Approximate values from a learned model for materials that may not exist:

* AgAlSiTe4 [I-4]: ML-HSE06+D3 density 5.50 g/cm³